Machine-learning estimates for possibly hypothetical materials.

Within ML-r²SCAN+rVV10, a dilute Au solute in Sb (R-3m) is found to have a solution energy relative to the elemental solute of 0.6 eV.

Within ML-r2SCAN, a dilute Cu solute in Ti (P63/mmc) is found to have a solution energy relative to the elemental solute of 0.4 eV.

Within ML-r2SCAN, a dilute Ru impurity in elemental tin (Sn) (Fd-3m, No. 227) is found to have a solution energy relative to the elemental solute of 2.1 eV.

A dilute Si impurity in fcc metallic silver was studied in ML-r2SCAN, where its solution energy relative to the elemental solute equals 0.9 eV.

Within ML-r2SCAN, a dilute Nb solute in Au (Fm-3m) is found to have a solution energy relative to the elemental solute of 0.1 eV.

A dilute Ba solute in Cu (Fm-3m) was studied in ML-r2SCAN, where its solution energy relative to the elemental solute equals 4.3 eV.

A dilute Sn impurity in wolfram (W) (Pm-3n, No. 223) was studied in ML-r2SCAN, where its solution energy relative to the elemental solute equals 1.6 eV.

A dilute Cu impurity in hafnium metal (Hf) (P63/mmc, No. 194) was studied in ML-r2SCAN, where its solution energy relative to the elemental solute equals 0.7 eV.

A dilute Mg impurity in elemental bismuth (Bi) (C2/m, No. 12) was studied in ML-r²SCAN+rVV10, where its solution energy relative to the elemental solute equals 0.2 eV.

Within ML-r2SCAN, a dilute Ga impurity in zirconium (Zr) (P6/mmm, No. 191) is found to have a solution energy relative to the elemental solute of -0.8 eV.

A dilute Au impurity in columbium (Nb) (Im-3m, No. 229) was studied in ML-r2SCAN, where its solution energy relative to the elemental solute equals -0.7 eV.